Estimates for ideal, clean interfaces

estimated r2SCAN+rVV10 predicts that Co2FeAl(100) [Fm-3m] on ZrW2(111) [Fd-3m] has a work of separation (WoS) of 5.21 J/m². estimated r2SCAN+rVV10 gives Cs2SnCl6(111) [Fm-3m] on Cs2PbCl6(111) [Fm-3m] a work of separation (WoS) of 0.32 J/m². estimated r2SCAN+rVV10 gives Be(0001) [P63/mmc] on P2O5(100) [Pnma] (remark: this method failed a lab check: work of separation) a work of separation (WoS) of 0.38 J/m². estimated r2SCAN+rVV10 predicts that YNi2(110) [Fd-3m] on HfO2(110) [Pca21] (remark: this method failed a lab check: work of separation) has a work of separation (WoS) of 2.64 J/m². estimated r2SCAN+rVV10 gives PaN(111) [Fm-3m] on BaSnO3(100) [Pm-3m] (remark: this method failed a lab check: work of separation) a work of separation (WoS) of 5.14 J/m². estimated r2SCAN+rVV10 predicts that an Au(001) coating on TaSi2(11−21) (remark: this method has passed no lab check, and failed one on pairs that react) has an interfacial cleavage energy of 2.76 J/m². estimated r2SCAN+rVV10 gives MoSi2(110) [I4/mmm] on Ni3P(110) [I-4] a work of separation (WoS) of 3.14 J/m². estimated r2SCAN+rVV10 gives Im-3m Mo(110) on P21/c Sr2B2O5(101) (remark: this method failed a lab check: work of separation) a work of separation (WoS) of 0.43 J/m².